Within ML-r2SCAN+rVV10, the (201) surface of Y3Se2Te2 (space group C2/m) is found to have a work function of 3.75 eV.
Within an ML model of a dielectric-dependent hybrid with spin–orbit coupling, a SrTixGe1−xO3 (x = 0.75)/SrHfO3 heterostructure, pseudomorphic on GdScO3(001) (remark: this method failed a lab check) is found to have a barrier height for holes going from SrTi0.75Ge0.25O3 to SrHfO3 of 0.73 eV.
Within ML-HSE06, SrPdBr (space group P42/mmc) is found to have a predicted bandgap of 0.00 eV.
RuHo3S6 (space group P6322, hexagonal) was studied in ML-HSE06 (remark: 4f levels left out), where its predicted bandgap equals 1.13 eV.
Within ML-r2SCAN+rVV10 with HSE06 band edges, Cmcm NiB(010) on R-3m Bi4Te3(10-14) (remark: this method failed a lab check) is found to have an n-type barrier height of 0.10 eV.
Within ML-DD-RSH-CAM, Zn on Se's site in MgZnSe2 (space group P-4m2) (remark: further charges may be stable) is found to have a (0/+1) donor level above the valence band of 2.52 eV.
Within ML-r²SCAN, Ti2RuIr(110) surface (space group Fm-3m, cubic) is found to have a specific surface energy of 2.07 J/m².
Within ML-r²SCAN, Sr3In2Sn3 (space group Cmcm, orthorhombic) is found to have a plasma frequency of 1.84 eV.
Within ML-r2SCAN+rVV10, a-Ge–As–Se (47 at.% Ge, 22 at.% As and 31 at.% Se) (remark: a learned potential made the glass) is found to have a gravimetric density of 4.88 g/cc.
The I_Se defect in Ge4Se9 (space group Pca21, orthorhombic) was studied in ML-HSE06 (remark: further charges may be stable), where its (0/+1) donor level above the valence band equals 1.30 eV.
Within ML-r²SCAN, Pt2FeRu2(041) surface (space group Cmmm, orthorhombic) is found to have a work function of 5.01 eV.
Within ML-r2SCAN+rVV10, monolayer MoSi2N4 on Co(0001) is found to have a W_ad (unrelaxed) of 0.46 J/m².
Within ML-r2SCAN+rVV10, the neutral V_O defect in C13H9N3O (space group Cc, monoclinic) (O-rich) is found to have a defect formation enthalpy ΔH_f of 3.22 eV.
Fm-3m LiI(100) on Pmmn Cu3Ge(001) was studied in ML-r2SCAN+rVV10 (remark: this method failed a lab check), where its work of separation equals 0.51 J/m².
Mn2FeRh4Bi(103) surface (space group I41/amd, tetragonal) was studied in ML-r²SCAN, where its work function equals 4.20 eV.
Within ML-r²SCAN, NaCuMnTe2 (space group P3m1, trigonal) is found to have a CBM effective mass of 1.98 m0.
Within ML-HSE06 on a learned potential's paths, vacancy-mediated O self-diffusion in Sr21Tb6Sm2O33 (space group Pmn21, orthorhombic) (ion charge: -2, path: the easiest) is found to have a migration energy barrier of 1.30 eV.
a-HfGeO4 on a Si substrate was studied in ML-r2SCAN with hybrid band edges (remark: a learned potential made the glass; this method failed a lab check), where its barrier height for electrons going from Si to HfGeO4 equals 1.07 eV.
Within ML-r²SCAN, Cu2FeBS4 (space group I-4, tetragonal) is found to have a plasma frequency of 0.72 eV.
Within ML-PBEsol, the (011) surface of K2CuInSb2 (space group Ibam) is found to have a work function of 3.31 eV.
La2PdO5 (space group I4/m) was studied in ML-HSE06, where its total (electronic + ionic) dielectric constant equals 19.0.
Within ML-r2SCAN+rVV10, HfH2(112) (I4/mmm) deposited on PaAs2(001) (P4/nmm) (remark: this method failed a lab check) is found to have a work of separation of 1.96 J/m².
an In0.3125Al0.1875Ga0.5As0.625P0.375/Hg0.5Zn0.5S0.3125Se0.6875 heterostructure, pseudomorphic on InP(110) was studied in ML-HSE06 with spin–orbit coupling (remark: this method failed a lab check), where its barrier height for holes going from In0.3125Al0.1875Ga0.5As0.625P0.375 to Hg0.5Zn0.5S0.3125Se0.6875 equals 0.48 eV.
barium fluoride (space group Fm-3m, cubic) was studied in ML-PBE0 (remark: without LO-TO splitting), where its highest phonon wavenumber at q = 0 (without LO–TO splitting) equals 249 1/cm.